In place of calculations or measurements, all entries below give a machine-learned model's estimate of what the named method would yield. Some random noise has been added.

According to ML-predicted HSE06, the binding energy of the complex (positive if bound) for neutral pair from neutral constituents for a Cd–Be defect pair (Cd_Si–Be_Si) in zinc blende silicon carbide equals 0.7 eV.
For a system consisting of the (N_i–W_Si) defect complex in diamond cubic Si, the ML-predicted HSE06 pair binding energy (> 0 is attractive) for neutral pair from neutral constituents is about 2.2 eV.
The predicted relaxed work of separation (impurity left on the energetically preferred surface) for In (101) deposited over chlorine at 14.2 atoms per nm² on baddeleyite-type ZrO₂ (001) (remark: this method failed a lab check: a work of adhesion's change between two substrates), using ML-predicted r2SCAN+rVV10, is 0.4 J/m².
We report the ML-predicted HSE06 binding energy (positive if they attract) (between neutral defects) for the Fe_Si-La_Si associate in zinc-blende Si0.5Ge0.5 (ordered alloy structure) as 1.2 eV.
ML-predicted HSE06 | the F-Sr pair (F<sub>Si</sub>–Sr<sub>Ge</sub>) in zinc-blende Si<sub>0.5</sub>Ge<sub>0.5</sub> (F-43m, #216, an ordered alloy) | binding energy (energy released on pairing) for neutral defects | 4.0 eV
The short answer is that the ML-predicted r2SCAN segregation energy per dopant atom for the amorphous HfTiO₄/Si (001) interface with carbon occupying one Si site (remark: an idealized interface; a learned potential made the glass) is -0.97 eV.
For reference, the ML-predicted HSE06 binding energy for neutral defects (> 0 is attractive) for Zn on Ce's site next to interstitial Pt in ceria (CeO2) (Fm-3m) is about 5.73 eV.
In the case of the Bi (0001)/Ti₂N (111) stack with a sheet density of 5.5e14 magnesium atoms per cm² between the layers (remark: this method has passed no lab check, and failed one on pairs that react), the interfacial work of separation (both surfaces relaxed, impurity retained by the one that binds it more strongly) from ML-predicted r2SCAN+rVV10 is about 1.6 J/m².
